{"formula": "PuNaKBr₃Cl₃", "sg": "P3̄1c", "xc": "ML-r²SCAN+U+rVV10", "mean electron effective mass [m_e]": 34}
{"formula": "C₂₂H₁₈N₄O₂S₂", "sg": "P1̄", "xc": "ML-r²SCAN+rVV10", "mean electron effective mass [m_e]": 5}
{"formula": "SnCrLi₄O₆", "sg": "C2", "xc": "ML-r²SCAN+U", "mean electron effective mass [m_e]": 12}
{"formula": "HfLaSi₂N₅", "sg": "C2/m", "xc": "ML-DFT-r2SCAN", "mean electron effective mass [m_e]": 1.0}
{"formula": "RbTlCl2", "sg": "P4/mmm", "xc": "ML-r²SCAN+rVV10", "mean electron effective mass [m_e]": 0.4}
{"formula": "Si₃P₂H₆", "sg": "I2₁3", "xc": "ML-DFT-r2SCAN", "mean electron effective mass [m_e]": 1.3}
{"formula": "Cr₇PrBa₈F₄₀", "sg": "P1", "xc": "ML-r²SCAN+U", "mean electron effective mass [m_e]": 21}
{"formula": "KCeP4O12", "sg": "P21", "xc": "ML-r²SCAN+U", "mean electron effective mass [m_e]": 48}
{"formula": "CrSc₂MgF₈", "sg": "P1̄", "xc": "ML-r²SCAN+U", "mean electron effective mass [m_e]": 6}
{"formula": "PbAuAg₂F₆", "sg": "C2/m", "xc": "ML-DFT-r2SCAN", "mean electron effective mass [m_e]": 7}
{"formula": "K3Al2Cu2Sn7P11", "sg": "P212121", "xc": "ML-r²SCAN+rVV10", "mean electron effective mass [m_e]": 0.5}
{"formula": "Gd2CrH2SO10", "sg": "P-1", "xc": "ML-DFT-r2SCAN", "mean electron effective mass [m_e]": 16}
{"formula": "Bi₁₂Si₅S₂₈", "sg": "P1", "xc": "ML-DFT-r2SCAN", "mean electron effective mass [m_e]": 0.8}
{"formula": "TaRb₂SI₅", "sg": "I4̄2d", "xc": "ML-r²SCAN+rVV10", "mean electron effective mass [m_e]": 1.2}
{"formula": "Ca₆As₃I₂Cl", "sg": "P3̄m1", "xc": "ML-DFT-r2SCAN", "mean electron effective mass [m_e]": 0.5}
{"formula": "Ti₂Mg₆O₉", "sg": "C2/m", "xc": "ML-r²SCAN+U", "mean electron effective mass [m_e]": 3}
{"formula": "V3SBr6Cl", "sg": "Cmc21", "xc": "ML-r²SCAN+U+rVV10", "mean electron effective mass [m_e]": 10}
{"formula": "Mo₄Zn₁₁O₂₄", "sg": "I4₁/a", "xc": "ML-DFT-r2SCAN", "mean electron effective mass [m_e]": 7}
{"formula": "VAgCs₂Se₂S₂", "sg": "Fdd2", "xc": "ML-DFT-r2SCAN", "mean electron effective mass [m_e]": 5}
{"formula": "ordered Cs₀.₈₇₅Rb₀.₁₂₅RhPbF₆", "sg": "P1̄", "xc": "ML-DFT-r2SCAN", "mean electron effective mass [m_e]": 14}
{"formula": "C₁₄H₁₄CuIN₂O₂", "sg": "Pc", "xc": "ML-r²SCAN+rVV10", "mean electron effective mass [m_e]": 5}
{"formula": "ZnBeS2", "sg": "Pmn21", "xc": "ML-DFT-r2SCAN", "mean electron effective mass [m_e]": 0.5}
{"formula": "ordered Rb₀.₅K₀.₅PbF₃", "sg": "Amm2", "xc": "ML-DFT-r2SCAN", "mean electron effective mass [m_e]": 0.7}
{"formula": "Al2Se2ICl", "sg": "Cm", "xc": "ML-r²SCAN+rVV10", "mean electron effective mass [m_e]": 0.4}
{"formula": "CuIn₂F₈", "sg": "C2/m", "xc": "ML-r²SCAN+U", "mean electron effective mass [m_e]": 5}
{"formula": "Bi₂Cd₄Ca₃S₁₀", "sg": "P6̄2c", "xc": "ML-HSE06 with spin-orbit coupling where it matters, over all directions", "mean electron effective mass [m_e]": 0.4}
{"formula": "InMnLiI₄", "sg": "C2", "xc": "ML-r²SCAN+U+rVV10", "mean electron effective mass [m_e]": 1.2}
{"formula": "Nd₅O₁₀At₂Cl₃", "sg": "C2/m", "xc": "ML-DFT-r2SCAN", "mean electron effective mass [m_e]": 1.1}
{"formula": "InSbO₃", "sg": "I4̄2d", "xc": "ML-r²SCAN+rVV10", "mean electron effective mass [m_e]": 0.9}
{"formula": "ordered Rb₁.₅K₀.₅CdGe", "sg": "Pm", "xc": "ML-DFT-r2SCAN", "mean electron effective mass [m_e]": 0.6}
{"formula": "MgSe", "sg": "Fm3̄m", "xc": "ML-r²SCAN+rVV10, without spin-orbit coupling, over all directions", "mean electron effective mass [m_e]": 0.3}
{"formula": "Cs6Na3AlSb4", "sg": "P63/mmc", "xc": "ML-r²SCAN+rVV10", "mean electron effective mass [m_e]": 0.4}